| compound | symmetry | method | C44 [GPa] |
|---|---|---|---|
| vanadium germanide V6Ge5 | Ibam, No. 72 | ML-r²SCAN | 95 |
| Ge2NbIr3 | P2_1/m, No. 11 | ML-r²SCAN | 93 |
| Ga4HF6 | P-1, No. 2 | ML-r2SCAN+rVV10 | 12 |
| CsNi2H3S2O10 | C2/m, No. 12 | ML-r²SCAN | 30 |
| Ti2BeB2 | Cmmm | ML-r²SCAN | 195 |
| silver tin tungsten selenide Ag6SnWSe8 | F-43m, No. 216 | ML-r²SCAN | 8 |
| ErCu3Zn2 | Imma | ML-r²SCAN | 49 |
| Sc4NSe3 | Cmmm | ML-r²SCAN | 63 |